# Properties predicted by machine learning for possibly hypothetical materials

* K8Ag8As7ScCl40 (P-1), (10-1) surface: ML-r2SCAN VBM depth below vacuum 6.19 eV